Surrogate-model predictions

Im-3m Cs(100) on I4/mmm Ca4As2O(001) by surrogate r2SCAN+rVV10 (remark: this method failed a lab check: work of separation) => W<sub>sep</sub> 0.3 J m⁻²
film of hexagonal NiSb (10-10) on cubic BeSe (100) by surrogate r2SCAN+rVV10 (remark: this method failed a lab check: work of separation) => W<sub>sep</sub> 0.7 J m⁻²
Fm-3m Yb(100) on Pnma NiSi(111) by surrogate r2SCAN+rVV10 => W<sub>sep</sub> 2.9 J m⁻²
film of tetragonal W<sub>5</sub>Si<sub>3</sub> (110) on cubic ZrC (100) by surrogate r2SCAN+rVV10 => W<sub>sep</sub> 3.8 J m⁻²
film of rhombohedral Ge<sub>4</sub>As<sub>2</sub>Te<sub>7</sub> (0001) on rhombohedral KErS<sub>2</sub> (0001) by surrogate r2SCAN+rVV10 => W<sub>sep</sub> 0.3 J m⁻²
R-3c Ga2O3(10-11) on I4/mcm TlInSe2(211) by surrogate r2SCAN+rVV10 => W<sub>sep</sub> 0.9 J m⁻²
film of tetragonal NbAs (001) on bcc Cs (100) by surrogate r2SCAN+rVV10 => W<sub>sep</sub> 0.9 J m⁻²
P-3m1 HfTe2(0001) on P213 PtAl(111) by surrogate r2SCAN+rVV10 => W<sub>sep</sub> 1.3 J m⁻²
I4/mcm AgAuF4(100) on Pm-3m KMgH3(100) by surrogate r2SCAN+rVV10 => W<sub>sep</sub> 0.9 J m⁻²
film of tetragonal Ni<sub>2</sub>B (101) on hexagonal NiSb (10-10) by surrogate r2SCAN+rVV10 => W<sub>sep</sub> 2.6 J m⁻²
film of hexagonal Ti (10-11) on tetragonal Sn (100) by surrogate r2SCAN+rVV10 => W<sub>sep</sub> 3 J m⁻²
film of orthorhombic BaPd (010) on rhombohedral Ti<sub>2</sub>O<sub>3</sub> (11-20) by surrogate r2SCAN+rVV10 => W<sub>sep</sub> 0.9 J m⁻²
P-6m2 LiPd(10-10) on Fm-3m CaTe(100) by surrogate r2SCAN+rVV10 (remark: this method failed a lab check: work of separation) => W<sub>sep</sub> 1.4 J m⁻²
Pd (001)/TaN (10−11) (ε-TaN structure) by surrogate r2SCAN+rVV10 (remark: this method has passed no lab check, and failed one on pairs that react) => W<sub>sep</sub> 3.6 J m⁻²
film of zircon-type TaBO<sub>4</sub> (110) on tetragonal InPS<sub>4</sub> (100) by surrogate r2SCAN+rVV10 => W<sub>sep</sub> 0.8 J m⁻²
R-3m B6O(0001) on Fm-3m K2Pt(111) by surrogate r2SCAN+rVV10 => W<sub>sep</sub> 2.8 J m⁻²
film of bcc Na (110) on α-Ga (111) by surrogate r2SCAN+rVV10 => W<sub>sep</sub> 1.2 J m⁻²
Fddd TiSi2(111) on Pnma SrCaSi(100) by surrogate r2SCAN+rVV10 (remark: this method failed a lab check: work of separation) => W<sub>sep</sub> 1.4 J m⁻²
P63/mmc Ti3Al(10-10) on Fm-3m GdSb(100) by surrogate r2SCAN+rVV10 => W<sub>sep</sub> 2.6 J m⁻²
film of hexagonal MoC (10-10) on cubic Cu<sub>3</sub>NbSe<sub>4</sub> (100) by surrogate r2SCAN+rVV10 (remark: this method failed a lab check: work of separation) => W<sub>sep</sub> 1.1 J m⁻²
film of cubic Fe (110) on cubic Si (111) by surrogate r2SCAN+rVV10 (remark: this method failed a lab check: work of separation) => W<sub>sep</sub> 3.3 J m⁻²
film of cubic YPd<sub>3</sub> (100) on monoclinic CuAl (11-2) by surrogate r2SCAN+rVV10 => W<sub>sep</sub> 3.6 J m⁻²
P4/mbm Mo3B2(100) on I-4 Ni3P(110) by surrogate r2SCAN+rVV10 => W<sub>sep</sub> 4.2 J m⁻²
Immm Ti3B4(001) on I-42d MgSiAs2(110) by surrogate r2SCAN+rVV10 (remark: this method failed a lab check: work of separation) => W<sub>sep</sub> 2.2 J m⁻²
film of fcc Cu (100) on hexagonal Hf (10-10) by surrogate r2SCAN+rVV10 => W<sub>sep</sub> 3.7 J m⁻²
film of L21 Co<sub>2</sub>FeAl (110) on PbFCl-type NdOCl (001) by surrogate r2SCAN+rVV10 (remark: this method failed a lab check: work of separation) => W<sub>sep</sub> 0.4 J m⁻²
film of TiSi<sub>2</sub> (010) [Fddd] on B<sub>27</sub>-TiB (210) by surrogate r2SCAN+rVV10 => W<sub>sep</sub> 4 J m⁻²
film of hexagonal Zr<sub>5</sub>Al<sub>3</sub>C (10-10) on fcc Rh (100) by surrogate r2SCAN+rVV10 => W<sub>sep</sub> 5.5 J m⁻²
film of bcc Cr (111) on bcc Ra (100) by surrogate r2SCAN+rVV10 => W<sub>sep</sub> 1.4 J m⁻²
film of hexagonal Nb<sub>2</sub>AlC (0001) on cubic ZrB<sub>12</sub> (111) by surrogate r2SCAN+rVV10 => W<sub>sep</sub> 8.1 J m⁻²
film of D0a TaNi<sub>3</sub> (100) on cubic Ca<sub>3</sub>SnO (110) by surrogate r2SCAN+rVV10 (remark: this method failed a lab check: work of separation) => W<sub>sep</sub> 1.7 J m⁻²
film of cubic TiW (110) [bcc (110)] on monoclinic Ga<sub>2</sub>Se<sub>3</sub> (010) by surrogate r2SCAN+rVV10 (remark: this method failed a lab check: work of separation) => W<sub>sep</sub> 2.4 J m⁻²